crystal  space group  system  theory  surface energy per unit area [J m⁻²]
Hf₄InAsN₂  P6̄m2  (0001) surface  ML-DFT (r2SCAN)  1.69